Surrogate-model predictions

## ordered zinc-blende InGaAs2, Pt_i diffusion, +1 charge state
estimated HSE06 hybrid DFT results
migration barrier: 0.51 eV

## C in Fd-3m, Fe migration by the interstitial mechanism, diamond-cubic, charge +3
surrogate r2SCAN meta-GGA results
migration barrier: 1.89 eV

## cubic GaAs, complex of substitutional Y on the Ga site and substitutional Ti on the Ga site
ML-estimated HSE06 hybrid DFT results
remark: shallow levels aren't counted
(+1/0) donor level above the valence band: 0.72 eV

## α-quartz GeO2 in P3121, complex of the Cl interstitial and the Cl interstitial
ML-HSE06 hybrid DFT results
binding energy E_b for Cl_i× + Cl_i× ⇌ (Cl_i–Cl_i)× (isolated defects minus complex): 1.91 eV

## wurtzite BeO, complex of substitutional Zn on the Be site and substitutional Ni on the Be site
surrogate HSE06 hybrid DFT results
remark: shallow levels aren't counted
(+2/+1) double donor level above the valence band: 0.62 eV

## rhombohedral LaAlO3 in R-3c, complex of a La vacancy defect and substitutional Lu on the Al site
surrogate HSE06 hybrid DFT results
remark: shallow levels aren't counted
(-1/-3) transition level below the conduction band: 4.28 eV

## 3C-SiC, Ca_i diffusion, +2 charge state
ML-predicted HSE06 hybrid DFT results
migration barrier: 2.32 eV

## cubic BAs, complex of the Ni interstitial and substitutional Ti on the B site
ML-estimated HSE06 hybrid DFT results
binding energy E_b for neutral pair from neutral constituents (isolated defects minus complex): 0.26 eV

## 2H-MoS2, complex of the Be interstitial and substitutional Ti on the Mo site
ML-HSE06 hybrid DFT results
binding energy E_b for p-type limit, E_F = E_v (isolated defects minus complex): 1.3 eV

## baddeleyite-type HfO2, complex of substitutional Na on the Hf site and substitutional Li on the Hf site
estimated HSE06 hybrid DFT results
binding energy E_b for Li_Hf′ + Na_Hf′′′ ⇌ (Li_Hf–Na_Hf)′′′′ (isolated defects minus complex): 0.49 eV

## Si2N2O in Cmc21, complex of substitutional Zr on the Si site and substitutional B on the Si site
ML-HSE06 hybrid DFT results
remark: shallow levels aren't counted
(0/-1) acceptor level above the valence band: 1.24 eV

## zinc-blende ZnSe, Re_i diffusion, +1 charge state
ML-estimated r2SCAN meta-GGA results
migration barrier: 1.04 eV

## cubic Y2O3 in Ia-3, complex of the Li interstitial and substitutional Be on the Y site
ML-predicted HSE06 hybrid DFT results
remark: shallow levels aren't counted
(0/-1) acceptor level above the valence band: 5.2 eV

## diamond-cubic Ge, complex of Au at a substitutional site and Al at a substitutional site
surrogate HSE06 hybrid DFT results
binding energy E_b for Al_Ge′ + Au_Ge× ⇌ (Al_Ge–Au_Ge)′ (isolated defects minus complex): 0.48 eV

## hexagonal La2O3 in P-3m1, F on O's site next to Te on O's site
ML-estimated HSE06 hybrid DFT results
binding energy E_b for n-type limit, E_F = E_c (isolated defects minus complex): 0.86 eV

## α-quartz SiO2 in P3221, complex of substitutional S on the O site and substitutional Be on the Si site
ML-estimated HSE06 hybrid DFT results
binding energy E_b for n-type limit, E_F = E_c (isolated defects minus complex): 0.7 eV

## zinc-blende InP in F-43m, complex of the vanadium interstitial and substitutional Te on the P site
surrogate HSE06 hybrid DFT results
binding energy E_b for p-type limit, E_F = E_v (isolated defects minus complex): -1.02 eV

## indium gallium zinc oxide InGaZnO4 in P2/m, complex of substitutional As on the O site and substitutional Al on the Ga site, an ordered alloy
ML-HSE06 hybrid DFT results
binding energy E_b for E_F = E_v + E_g/2 (isolated defects minus complex): 0.09 eV

## zinc-blende AlAs in F-43m, B on Al's site next to Cl on As's site
ML-predicted HSE06 hybrid DFT results
binding energy E_b for B_Al× + Cl_As• ⇌ (B_Al–Cl_As)• (isolated defects minus complex): 0.37 eV

## wurtzite GaN, complex of substitutional Ge on the Ga site and substitutional Ba on the Ga site
estimated HSE06 hybrid DFT results
remark: shallow levels aren't counted
(+2/+1) double donor level above the valence band: 0.21 eV

## hafnium zirconium oxide HfZrO4 in Pc, complex of the Be interstitial and substitutional La on the Hf site, an ordered alloy
ML-estimated HSE06 hybrid DFT results
remark: shallow levels aren't counted
(-1/-3) transition level above the valence band: 5.35 eV

## GaSb-I, complex of substitutional Re on the Ga site and substitutional Al on the Ga site
ML-predicted HSE06 hybrid DFT results
binding energy E_b for Al_Ga× + Re_Ga× ⇌ (Al_Ga–Re_Ga)× (isolated defects minus complex): 0.06 eV

## monoclinic ZrO2 in P21/c, Nb on Zr's site next to interstitial Mn
surrogate HSE06 hybrid DFT results
binding energy E_b for Nb_Zr• + Mn_i••• ⇌ (Nb_Zr–Mn_i)•••• (isolated defects minus complex): -0.26 eV

## cuprite Cu2O, complex of an O interstitial and substitutional F on the O site
estimated HSE06 hybrid DFT results
binding energy E_b for F_O′ + O_i× ⇌ (F_O–O_i)′ (isolated defects minus complex): 1.39 eV